- Ba2F5 [Ibam], (110) surface: ML-DFT-r2SCAN work function Φ 6.72 eV
- a-SeS (atomic ratio Se:S = 81:19): ML-r2SCAN+rVV10 (remark: a learned potential made the glass) modulus of elasticity in tension 10.9 GPa
- Nb₄₈Al₇In₈Cu [P6₃/mmc]: ML-DFT-r2SCAN estimated energy band gap 0.00 eV
- Sr₃VSe₅ [Pnma]: ML-DD-r2SCANH with spin-orbit coupling estimated energy band gap 1.62 eV
- Lu₂ZnO₄ [Fd3̄m]: ML-DFT-r2SCAN effective mass of electrons 0.36 m₀
- a-InGeSiSe (atomic ratio In:Ge:Si:Se = 19:40:19:22): ML-r2SCAN with HSE06's shift (remark: a learned potential made the glass; this method failed a lab check) estimated Tauc band gap 0.50 eV
- CsCu5Se3 [Pmma]: ML-QSGW estimated energy band gap 1.26 eV
- Ca5Bi2Sb2 [Cmce]: ML-r2SCAN+rVV10 incompressibility 40.2 GPa
- β-AlIn0.25Ga0.75O3/β-Al1.25In0.25Ga0.5O3 on β-Al0.25Ga1.75O3(−201): an ML model of a dielectric-dependent hybrid + spin-orbit coupling (remark: this method failed a lab check) valence band offset of β-AlIn₀.₂₅Ga₀.₇₅O₃ with respect to β-Al₁.₂₅In₀.₂₅Ga₀.₅O₃ 0.07 eV
- In3SbCl7 [Cm]: ML-r2SCAN+rVV10 effective mass (holes) 2.38 m₀
- AlAs0.375Sb0.625/In0.0625Al0.4375Ga0.5As0.375Sb0.625 on In0.6875Ga0.3125As(001): ML-HSE06 + spin-orbit coupling (remark: this method failed a lab check) valence band offset of AlAs₀.₃₇₅Sb₀.₆₂₅ with respect to In₀.₀₆₂₅Al₀.₄₃₇₅Ga₀.₅As₀.₃₇₅Sb₀.₆₂₅ -0.27 eV
- Li₆SnGe₂As₆ [Pcca]: ML-DFT-r2SCAN heat of formation -0.49 eV atom⁻¹